Estimates, from a fitted model

For each compound: ML-estimated longitudinal sound velocity [km/s]; ML-estimated total thermal conductivity [W/m·K]
Sr2LaGaS5: 4.6, 1.05
Ti0.9Sn0.1Cl2: 3.9, 1.87
Li2Ga0.12Ge0.88Se3: 3.5, 2.03
ZnGeSb2 (I-42d): 4.1, 7.1
CaFe2Sb1.8P0.2: 4.0, 2.06
YNi2Ge2: 5.1, 23.2
Ho5Sb4Pd2: 4.0, 8.3
CsBr2Te6: 2.3, 0.56
Mg2Si0.39Sn0.6Bi0.004Sb0.006: 5.7, 3.66